Predictions of a model fitted to DFT for possibly hypothetical materials:

| compound | method | valence offset (film less substrate) [eV] |
|---|---|---|
| film of CaTe (100) (Fm-3m) on SrSe2 (112) (I4/mcm), coincidence cell 3 | ML-r2SCAN+rVV10 with HSE06 band edges | -0.19 |
| film of HfZrO4 (001) (P-1) [baddeleyite (001)] on Ca3WO6 (10-1) (P2_1/c) | ML-r2SCAN+rVV10 with HSE06 band edges | 0.11 |
| film of MoSe2 (0001) (P6_3/mmc) on BeSe (110) (F-43m) | ML-r2SCAN+rVV10 with HSE06 band edges | 1.08 |
| film of K3OI (110) (Pm-3m) on CaWO4 (001) (I4_1/a) | ML-r2SCAN+rVV10 with HSE06 band edges | 4.82 |
| film of ZrCoBi (110) (F-43m) on Ca3WO6 (10-1) (P2_1/c) | ML-r2SCAN+rVV10 with HSE06 band edges | 3.54 |
| film of AgInO2 (01-12) (R-3m) on Cu2O (111) (Pn-3m), coincidence cell 2 | ML-r2SCAN+rVV10 with HSE06 band edges | -0.73 |
| film of KMgF3 (100) (Pm-3m) on GeTe (11-20) (R3m) | ML-r2SCAN+rVV10 with HSE06 band edges | -4.44 |
| Fm-3m PbTe(100) on P-3m1 BaMg2P2(0001) | ML-r2SCAN+rVV10 with HSE06 band edges | 0.24 |
| P-4m2 CdZnTe2(100) [zincblende (110)] on P63mc ZnO(11-20) | ML-r2SCAN+rVV10 with HSE06 band edges | 1.78 |
| I4/mmm XeF2(101) on Fd-3m Si(100) | ML-r2SCAN+rVV10 with HSE06 band edges | -1.83 |
| film of OsSb2 (110) (Pnnm) on Pd3P2S8 (0001) (P-3m1), coincidence cell 2 | ML-r2SCAN+rVV10 with HSE06 band edges | 1.29 |
| film of SiC (110) (F-43m) on CaZn2P2 (0001) (P-3m1) | ML-r2SCAN+rVV10 with HSE06 band edges | -0.88 |
| film of BaSe3 (101) (P-42_1m) on PtS (110) (P4_2/mmc) | ML-r2SCAN+rVV10 with HSE06 band edges | -0.32 |
| film of CaMg2N2 (10-11) (P-3m1) on CdS (110) (F-43m) | ML-r2SCAN+rVV10 with HSE06 band edges | 1.00 |
| Fm-3m KI(110) on C2/c BiVO4(010) | ML-r2SCAN+rVV10 with HSE06 band edges | 0.95 |
| Fm-3m LaN(100) on P3121 AlPO4(0001) | ML-r2SCAN+rVV10 with HSE06 band edges | 3.75 |
| film of InGaP2 (100) (P-4m2) [zincblende (110)] on InGaAs2 (100) (P-4m2) [zincblende (110)], coincidence cell 2 | ML-r2SCAN+rVV10 with HSE06 band edges | -0.42 |
| film of GaN (10-10) (P6_3mc) on InSe (0001) (P-6m2) | ML-r2SCAN+rVV10 with HSE06 band edges | -0.55 |
| film of SrZn2P2 (10-11) (P-3m1) on CuGaSe2 (110) (I-42d) | ML-r2SCAN+rVV10 with HSE06 band edges | 0.44 |
| film of BiOI (001) (P4/nmm) on CaSnO3 (010) (Pnma) | ML-r2SCAN+rVV10 with HSE06 band edges | -0.18 |
| R-3m MgAl2Se4(0001) on Pnnm RuAs2(101) | ML-r2SCAN+rVV10 with HSE06 band edges | -0.76 |
| R-3c LaAlO3(01-12) on Fd-3m Ge(100) | ML-r2SCAN+rVV10 with HSE06 band edges | -3.14 |
| film of ZnGa2O4 (110) (Fd-3m) on CaB2O4 (001) (Pbcn) | ML-r2SCAN+rVV10 with HSE06 band edges | -0.17 |
| film of CoAl2O4 (100) (Fd-3m) on CrSi2 (10-10) (P6_222) | ML-r2SCAN+rVV10 with HSE06 band edges | -2.24 |